# Values estimated by a neural network for materials that may not exist (not first-principles results)

ML-r2SCAN+rVV10 run on TlHTe₄ in #2 finished: predicted band gap = 0.5 eV
ML-HSE06 run on Y₃AlTe₆ in #36 finished: predicted band gap = 1.6 eV
ML-r2SCAN+rVV10 run on (100)-oriented CuCrTe₄ surface in #12 finished: surface energy = 0.3 J/m²
ML-r²SCAN run on (110)-oriented skutterudite CeOs₄Sb₁₂ surface finished: work function = 4.5 eV